Surrogate-model predictions

surrogate r2SCAN+rVV10 gives Pnma TiSi(210) on I4/mmm OsAl2(001) (remark: this method failed a lab check: work of separation) a W_sep of 2.4 J m-2. surrogate r2SCAN+rVV10 predicts that CsCl-type HoHg(100)/rhombohedral Sr2NI(11-20) (remark: this method failed a lab check: work of separation) has a W_sep of 1.3 J m-2.